Estimates from a network trained on simulations for materials that may not exist (not simulated directly):

| Formula | Space group | Theory | Maximum plasma frequency [eV] |
|---|---|---|---|
| SnBi₂Rh₆Au₂₄ | Fmmm | ML-r²SCAN | 4.3 |
| ZrVBi₂Ga₄ | C2/m | ML-r²SCAN | 3.3 |
| InCo₅Al₄ | P4/mmm | ML-r²SCAN | 3.8 |
| Ca₄Pd₄RuRh₃ | P-62m | ML-r²SCAN | 3.8 |
| W2HfIn | P4/mmm | ML-r²SCAN | 4.5 |
| niobium diphosphide | I4/mcm | ML-r²SCAN | 4.8 |
| Cr₂Rh₆Ag | C2/m | ML-r²SCAN | 3.8 |
| YGe₉Zn₃ | C2/m | ML-r²SCAN | 3.6 |
| Mg₆Ti₉Zn₅ | I422 | ML-r²SCAN | 2.2 |
| Zr3Ti8N9 | P63/mmc | ML-r²SCAN | 3.1 |
| PdO₃Sn | Cmcm | ML-r²SCAN | 1.1 |
| NbPt₃Al₂ | P4/mmm | ML-r²SCAN | 6.0 |
| MgGaSn4 | P21/c | ML-r²SCAN | 6.5 |
| Pr₆Zn₂Ga | Immm | ML-r²SCAN | 1.9 |
| Mn₃CuIr₄Br₂₄ | Cm | ML-r2SCAN+rVV10 | 0.7 |
| Zr2TiNiPd8Au8 | Immm | ML-r²SCAN | 3.8 |
| Y₃ZrNbPb₂B₆N | P3m1 | ML-r²SCAN | 4.0 |
| Sc4Fe3In16 | P4/mmm | ML-r²SCAN | 2.6 |
| CaY₃Hf₂S₆ | C2/m | ML-r²SCAN | 4.9 |
| NiCu₂Te₂ | Ibam | ML-r²SCAN | 3.8 |
| Sc₂Nb₄GaAg | R3m | ML-r²SCAN | 3.4 |
| La₄Mg₈InAgRh | P-62m | ML-r²SCAN | 3.2 |
| Lu12Os5C15 | P-62m | ML-r²SCAN | 2.4 |
| Pd₈Zr₂As | C2/m | ML-r²SCAN | 3.6 |
| CrFe₂Ir₂ | C2/c | ML-r²SCAN | 3.4 |
| Y₂₅Hf₆Ti₄Au₅ | P1 | ML-r²SCAN | 1.4 |
| Sc5Ge4S | I4/mmm | ML-r²SCAN | 3.7 |
| Sc₆Zn₂Si | P4/mmm | ML-r²SCAN | 2.6 |
| TiMgPt | Pnma | ML-r²SCAN | 3.2 |
| TaPd₆Cr | P4/mmm | ML-r²SCAN | 3.5 |
| In₄Pd₂Cu | R-3m | ML-r²SCAN | 7.5 |
| Mg₂IrSn | P6₃/mmc | ML-r²SCAN | 5.7 |